According to ML-r²SCAN, CaLaOP (P4/nmm, #129) has a predicted ∂Eg/∂(ln V) of 2.12 eV.
At the ML-r²SCAN level, Cd7Ga2S5Se5 (P21, #4) shows a predicted ∂Eg/∂(ln V) of -2.21 eV.
According to ML-r²SCAN+rVV10, S2Te (R3c, #161) has a predicted ∂Eg/∂(ln V) of 2.05 eV.
According to ML-r²SCAN, NiHfO3 (Cmcm) has a predicted ∂Eg/∂(ln V) of 0.93 eV.